Predictions of a model fitted to DFT (not calculations):

According to ML-r2SCAN+rVV10 with HSE06 band edges, barium calcium tungstate (112)/zinc indium selenide (100) has a valence offset (film less substrate) of -1.86 eV.
According to ML-hybrid DFT (HSE06), Ir2HfSe3 (P21/m) has a predicted band gap of 0.00 eV.
At the ML-r2SCAN+rVV10 level, Ba1 Te4 Y2 (Cmcm) (remark: without LO-TO splitting) shows a highest zone-center phonon frequency of 190 cm⁻¹.
According to ML-DFT (r2SCAN), the (111) surface of Sc4CoNi3 (P4/mmm) has a work function of 3.50 eV.
According to ML-hybrid DFT (HSE06), a (21-1)-oriented surface of Cl3 In2 (C2/m) (from the bulk band edges) has an ionization potential of 6.24 eV.
At the ML-DFT (r2SCAN) level, Zr5Ge3 on Si(110), with segregated In shows an interface energy of 0.63 J/m².
According to ML-r2SCAN+rVV10 with HSE06 band edges, Fm-3m Al(100) on R-3 ScCl3(0001) (remark: this method failed a lab check) has an electron barrier of 0.81 eV.
At the ML-r2SCAN+rVV10 with HSE06 band edges level, Fm-3m Al(111) on Fd-3m C(111) (remark: this method failed a lab check) shows an electron barrier of 4.23 eV.